Surrogate-model predictions

With estimated r2SCAN+rVV10, we obtain for Cmcm FeAl6(001) on P-3m1 HfSe2(0001) (remark: this method failed a lab check: work of separation) a work of separation of 0.7 J/m².